{"compound": "SrZn(CN2)2", "space_group": "Cmcm, No. 63", "method": "ML-r2SCANh", "ε(0)": 8.8}
{"compound": "Fe3AlN4", "space_group": "P-4m2, No. 115", "method": "ML-r2SCAN meta-GGA", "ε(0)": 16.0}
{"compound": "β-ferric molybdate", "method": "ML-r2SCAN+U+rVV10", "ε(0)": 10.3}
{"compound": "Mg2Zn2Cd2Te3S3", "space_group": "P-1, No. 2", "method": "ML-r2SCAN and r2SCAN+rVV10", "ε(0)": 9.0}